{"compound": "single-layer WS2/a-Tm0.8Nb0.2O1.7 interface", "method": "ML-r²SCAN with hybrid band edges", "remark": "a learned potential made the glass; this method failed a lab check; 4f levels left out", "conduction band offset ΔEc (positive if lower in WS2) [eV]": 2.24}